Neural-network predictions (not simulated directly)

Task: estimate the ML-RPBE result for the (10-2) surface of Pt7Ag3 (P21/m).
Answer: RPBE adsorption energy of CO -1.62 eV